ML estimates:

Formula	Symmetry	Theory	Result
ScAgTeIn	F-43m, cubic	ML-DFT-r2SCAN	abs. cross section per particle volume (small sphere in water, 400–700 nm) 16.3 μm²/μm³
Pt2Co2In2Zn7Se2	Cmcm, orthorhombic	ML-DFT-r2SCAN	electronic density of states at the Fermi level N(EF) 0.225 per eV per atom